Estimated by a model fitted to DFT

cubic SrCl2(110) covered by half-Heusler LiZnN(100) | surrogate r2SCAN+rVV10 | work of interfacial separation 0.74 J m⁻²
cubic DyH2(110) covered by tetragonal CoPt(001) | surrogate r2SCAN+rVV10 | work of interfacial separation 2.75 J m⁻²
P-3m1 La2O3(0001) on P-4m2 InGaAs2(112) [zincblende (110)] | surrogate r2SCAN+rVV10 | work of interfacial separation 0.86 J m⁻²
perovskite GdScO3(110) covered by rhombohedral Fe2O3(01-12) | surrogate r2SCAN+rVV10 | work of interfacial separation 2.09 J m⁻²
hexagonal VB2(10-12) covered by orthorhombic TiGe2(111) | surrogate r2SCAN+rVV10 | work of interfacial separation 3.16 J m⁻²
α-MoGe2(001) covered by tetragonal Ta5Si3(101) | surrogate r2SCAN+rVV10 | work of interfacial separation 3.88 J m⁻²
tetragonal AgGaSe2(101) covered by orthorhombic RuAs2(101) | surrogate r2SCAN+rVV10 | work of interfacial separation 1.16 J m⁻²
Pm-3m NdHg(100) on Pnma ZrPtGe(001) | surrogate r2SCAN+rVV10 | work of interfacial separation 3.29 J m⁻²